Estimates, from a fitted model

For each compound: ML-estimated elastic constant C33 [GPa]; ML-estimated Young modulus [GPa]
Mn2.6Te0.4Ge is 156 121
Fe0.95Mn0.05O2H2 is 68 72
Mg0.99Ti0.01Cl2 is 28.2 34.3
GdBrS is 54 45.8
NaYbBr1.2F2.8 is 71 61
Mn2GeTe2S2 is 76 45.9
Dy0.1Y0.9 is 72 61
Y3As4 is 149 113